AuRhSe2 (gold rhodium selenide) (space group R-3m), Sb-on-Rh substitution (Sb_Rh), optimal growth conditions for forming the defect; ML-r2SCAN+rVV10 with HSE06 band edges (remark: further charges may be stable); formation energy with Fermi level at valence band top (charge +1): 0.74 eV